* MgGeTe2 (R-3m): ML-r2SCAN+rVV10, quasi-harmonic to first order mean linear thermal expansion coefficient at 300 K from r2SCAN 23.5 10⁻⁶/K
* Mg₁₄Nb₇WN₂₂ (P1̄), neutral N vacancy, N-rich limit: ML-r²SCAN E_f 2.71 eV